## amorphous Zr65Cu29Al6
ML-r2SCAN results
remark: a learned potential made the glass; the modulus is about 15% above a fully relaxed glass's
Young's modulus: 75 GPa